Estimated by a model fitted to DFT

- wurtzite GaN, Zn(Ga)–Ge(Ga): surrogate HSE06 binding energy for Ge(Ga)• + Zn(Ga)′ → (Ge(Ga)-Zn(Ga))× (energy released on pairing) 0.52 eV
- β-Ga2O3, Si(Ga)–B(Ga): ML-predicted HSE06 binding energy for B(Ga)× + Si(Ga)• → (B(Ga)-Si(Ga))• (energy released on pairing) 0.07 eV
- monoclinic HfO2, Cu(i)–Ti(Hf): ML-estimated HSE06 binding energy for Fermi energy at the conduction band edge (energy released on pairing) -0.08 eV
- ZB GaAs, Zn(Ga)–Na(Ga): ML-estimated HSE06 binding energy for Na(Ga)′ + Zn(Ga)′ → (Na(Ga)-Zn(Ga))′′ (energy released on pairing) -0.12 eV
- 2H-MoS2, Va(S)–N(S): ML-predicted HSE06 binding energy for N(S)× + Va(S)× → (N(S)-Va(S))× (energy released on pairing) 0.51 eV
- rhombohedral AlLaO3 (#167), Be(i)–Ti(Al): ML-predicted HSE06 binding energy for Ti(Al)× + Be(i)•• → (Ti(Al)-Be(i))•• (energy released on pairing) 0.17 eV
- diamond cubic Si, K(i)–In(Si): ML-estimated HSE06 binding energy for Fermi energy at the valence band edge (energy released on pairing) 0.47 eV
- argutite (GeO2), Sb(Ge)–Cu(Ge): ML-estimated HSE06 binding energy for Cu(Ge)′′ + Sb(Ge)• → (Cu(Ge)-Sb(Ge))′ (energy released on pairing) 1.03 eV
- alpha-quartz SiO2 (#154), Sc(Si)–Nb(Si): ML-estimated HSE06 binding energy for Nb(Si)• + Sc(Si)′ → (Nb(Si)-Sc(Si))× (energy released on pairing) 1.22 eV
- wurtzite ZnO, Mg(Zn)–Be(Zn): surrogate HSE06 binding energy for Fermi energy at mid-gap (energy released on pairing) -0.01 eV
- wurtzite BeO, Va(O)–Li(Be): surrogate HSE06 binding energy for Li(Be)′ + Va(O)′′ → (Li(Be)-Va(O))′′′ (energy released on pairing) -0.67 eV
- α-Ge, Va(Ge)–Te(Ge): ML-estimated HSE06 binding energy for Te(Ge)•• + Va(Ge)′′′′ → (Te(Ge)-Va(Ge))′′ (energy released on pairing) 2.7 eV